Machine-learning estimates, not calculations

ML-estimated r2SCAN+rVV10 gives cubic YPd3 (100) deposited on cubic NaF (100) (remark: this method failed a lab check: work of separation) a work of separation of 0.62 J/m².